At the ML-r2SCAN+rVV10 level, melt-quenched amorphous 63SnO₂-37TiO₂ (mol%) (remark: a learned potential made the glass) shows a Young's modulus of 126 GPa.
At the ML-r2SCAN+rVV10 level, melt-quenched amorphous 63.9Bi₂O₃-36.1SiO₂ (mol%) (remark: a learned potential made the glass) shows a Young's modulus of 48.8 GPa.
According to ML-r2SCAN+rVV10, amorphous Si59Al27Co10Ge4 oxide (remark: a learned potential made the glass) has a Young's modulus of 75 GPa.
At the ML-r2SCAN+rVV10 level, melt-quenched amorphous P₈W₅₇Se₃₅ (remark: a learned potential made the glass) shows a Young's modulus of 93 GPa.
At the ML-r2SCAN+rVV10 level, melt-quenched amorphous 36.1La₂O₃-63.9SiO₂ (mol%) (remark: a learned potential made the glass) shows a Young's modulus of 77 GPa.
At the ML-r2SCAN+rVV10 level, amorphous Si76B24 oxynitride with 47% N (remark: a learned potential made the glass) shows a Young's modulus of 130 GPa.
According to ML-r2SCAN+rVV10, melt-quenched amorphous 39In₂O₃-34La₂O₃-27Bi₂O₃ (mol%) (remark: a learned potential made the glass) has a Young's modulus of 67 GPa.
At the ML-DFT-r2SCAN level, amorphous Fe65Nb21B14 (remark: a learned potential made the glass; the modulus is about 15% above a fully relaxed glass's) shows a Young's modulus of 153 GPa.
According to ML-r2SCAN+rVV10, amorphous Ge38As26Ga14Se22 (remark: a learned potential made the glass) has a Young's modulus of 51.5 GPa.
According to ML-r2SCAN+rVV10, melt-quenched amorphous Al₃₂Sb₆Te₆₂ (remark: a learned potential made the glass) has a Young's modulus of 26.1 GPa.
According to ML-r2SCAN+rVV10, melt-quenched amorphous 91.3SiO₂-4.9P₂O₅-3.8Al₂O₃ (mol%) (remark: a learned potential made the glass) has a Young's modulus of 67 GPa.
According to ML-r2SCAN+rVV10, melt-quenched amorphous Ga₀.₆₈Si₀.₃₂O₀.₈₄₇N₀.₅₄₂ (remark: a learned potential made the glass) has a Young's modulus of 130 GPa.